Neural-network predictions (not calculations).

## BeGaBO₄ (space group No. 24)
ML-HSE06 results
estimated band gap E_g: 6.3 eV

## strontium calcium aluminum oxide SrCaAl₄O₈ (space group No. 44)
ML-HSE06 results
estimated band gap E_g: 6.2 eV

## MgSb₄Se₇ (space group No. 164)
ML-HSE06 results
estimated band gap E_g: 0.5 eV

## GdLu3Ru2O10 (space group Cmm2)
ML-DD-RSH-CAM results
estimated band gap E_g: 2.6 eV

## H₁₃C₁₇N₅O₂ (space group No. 14)
an ML model of an optimally tuned hybrid with spin-orbit coupling results
estimated band gap E_g: 4.1 eV

## barium gold zinc telluride Ba₂AuZnTe₅ (space group No. 36)
ML-HSE06 results
estimated band gap E_g: 0.0 eV

## barium zinc sulfide BaZn₂S₃ (space group No. 36)
ML-DD-r2SCANH with spin-orbit coupling results
estimated band gap E_g: 3.7 eV

## potassium lithium cerium oxide KLiCe₂O₅ (space group No. 140)
ML-HSE06 results
estimated band gap E_g: 3.7 eV